Estimates for ideal, clean interfaces

[surrogate r²SCAN+rVV10] tetragonal CoPt(100)/orthorhombic Ni3B(010) junction: work of separation = 4.31 J/m²